Task: estimate the ML-r2SCAN with hybrid band edges result for the a-ZrO2–4H-SiC interface (remark: a learned potential made the glass; this method failed a lab check).
Answer: electron barrier 0.28 eV

Q: What does ML-r2SCAN with hybrid band edges give for amorphous Y0.9Ti0.1O1.55 on monolayer WSe2 (remark: a learned potential made the glass; this method failed a lab check)?
A: The electron barrier is 2.66 eV.

Task: estimate the ML-r2SCAN with hybrid band edges result for the a-Si0.8La0.2O1.9–Ge interface (remark: a learned potential made the glass; this method failed a lab check).
Answer: electron barrier 4.03 eV

Q: What does ML-r2SCAN with hybrid band edges give for the a-Sc0.6Si0.4O1.7–GaN interface (remark: a learned potential made the glass; this method failed a lab check)?
A: The electron barrier is 2.78 eV.

Task: estimate the ML-r2SCAN with hybrid band edges result for the a-Rh0.9Nb0.1O1.6–GaN interface (remark: a learned potential made the glass; this method failed a lab check).
Answer: electron barrier 0.56 eV

Q: What does ML-r2SCAN with hybrid band edges give for the a-Er0.6Al0.4O1.5–GaN interface (remark: a learned potential made the glass; this method failed a lab check; 4f levels left out)?
A: The electron barrier is 1.80 eV.

Q: What does ML-r2SCAN with hybrid band edges give for amorphous Si0.6Sc0.4O1.8 on Si3Ge (remark: a learned potential made the glass; this method failed a lab check)?
A: The electron barrier is 2.60 eV.

Task: estimate the ML-r2SCAN with hybrid band edges result for amorphous BeO on monolayer WSe2 (remark: a learned potential made the glass; this method failed a lab check).
Answer: electron barrier 3.28 eV

Task: estimate the ML-r2SCAN with hybrid band edges result for the a-AlGaO3–ML WS2 interface (remark: a learned potential made the glass; this method failed a lab check).
Answer: electron barrier 0.57 eV

Q: What does ML-r2SCAN with hybrid band edges give for the a-Nb0.9Zr0.1O2.45–GaN interface (remark: a learned potential made the glass; this method failed a lab check)?
A: The electron barrier is 0.80 eV.

Q: What does ML-r2SCAN with hybrid band edges, after melting in r2SCAN give for the a-In0.9Si0.1O1.55–InGaAs2 interface (remark: this method failed a lab check)?
A: The electron barrier is -0.19 eV.

Task: estimate the ML-r2SCAN with hybrid band edges result for the a-InScO3–4H-SiC interface (remark: a learned potential made the glass; this method failed a lab check).
Answer: electron barrier -1.25 eV